Bi1 Mg1 O5 P1 (P1)
functional: ML-PBEsol
remark: without LO-TO splitting
highest-frequency Γ mode without LO–TO splitting: 1051 cm-1

Mg2 P1 Sb3 Sn2 (C2)
functional: ML-r2SCANh
remark: without LO-TO splitting
highest-frequency Γ mode without LO–TO splitting: 334 cm-1

O6 Sb1 Sr2 Y1 (Fm-3m)
functional: ML-HSE06
remark: without LO-TO splitting
highest-frequency Γ mode without LO–TO splitting: 816 cm-1

H4 Mn1 O28 P8 Tb3 (P-1)
functional: ML-r2SCAN+U
remark: without LO-TO splitting
highest-frequency Γ mode without LO–TO splitting: 3110 cm-1